Approximate values from a learned model for real and hypothetical materials (not first-principles results)

We ran ML-r2SCAN on a dilute Mn solute in Rh (P63/mmc) and found that its dissolution energy from the elemental solute is -0.85 eV.